Machine-learning estimates, not calculations

| compound | system | theory | remark | result |
|---|---|---|---|---|
| hexagonal GaN | In on Ga's site next to Sr on Ga's site | estimated HSE06 | - | fixed-charge binding energy for In_Ga(0) + Sr_Ga(-1) → In_Ga–Sr_Ga(-1) -0.07 eV |
| theta-Al2O3 | S on O's site next to interstitial Li | ML-predicted HSE06 | shallow levels aren't counted | energy of the +3/+2 transition above the valence band top 0.74 eV |